Surrogate-model predictions for known or invented materials (not first-principles results):

Within ML-r²SCAN, Ba3GeAs4 (space group Pnma) is found to have a high-frequency dielectric constant ε∞ (r2SCAN) of 11.

CsAuBr3 (space group I4/mmm, #139) was studied in ML-r²SCAN, where its high-frequency dielectric constant ε∞ (r2SCAN) equals 12.

Within ML-HSE, Ti2ZrO6 (space group P42/nmc, #137) is found to have an electronic dielectric constant of 5.6.

Within ML-r²SCAN, AgAlTeS (space group Cc, #9) is found to have a high-frequency dielectric constant ε∞ (r2SCAN) of 6.5.

Within ML-PBEsol+U, 6H-B phase of Ba3NiSb2O9 is found to have an electronic dielectric constant of 4.4.

Within ML-HSE06, on the structure from r2SCANh, ordered Zn0.5Hg0.5O (space group Pmn21, #31) is found to have a high-frequency dielectric constant (HSE06) of 5.7.

Within ML-HSE06, on the structure from r2SCAN, NdGd3Si4O14 (space group R3m, #160) is found to have an electronic dielectric constant of 3.5.

Within ML-r2SCAN+U and HSE06, CsFe(WO4)2 (space group P-3, #147) is found to have an electronic dielectric constant of 3.1.

Tl2V2Sn4Te7O7 (space group P-1, #2) was studied in ML-r²SCAN, where its high-frequency dielectric constant ε∞ (r2SCAN) equals 9.

Within ML-r²SCAN, dicalcium stannate (Ca2SnO4) (space group Cmce, #64) is found to have a high-frequency dielectric constant ε∞ (r2SCAN) of 3.6.

Within ML-r²SCAN, K3CdH5 (space group C2/c) is found to have an electronic dielectric constant of 2.8.

Within ML-HSE, Cs2Mn(NO2)2Cl2 (space group Cmce) is found to have an electronic dielectric constant of 2.5.

Within ML-r²SCAN, Ba2Ag2SeSF2 (space group R3m, #160) is found to have a high-frequency dielectric constant ε∞ (r2SCAN) of 4.9.

Within ML-r2SCAN+U and HSE06, LuO(SnO3) (space group P21/c, #14) is found to have an electronic dielectric constant of 4.0.

ordered GaTe0.25Se0.75 (space group Cm, #8) was studied in ML-HSE, where its electronic dielectric constant equals 7.1.

Within ML-HSE, ferric niobate (FeNbO4) (space group P1, #1) is found to have an electronic dielectric constant of 5.3.